Formula & Symmetry & Theory & Estimated electronic band gap [eV] \\
\hline
BiCd & P2$_{1}$2$_{1}$2$_{1}$ & ML-r²SCAN+rVV10 & 0.0 \\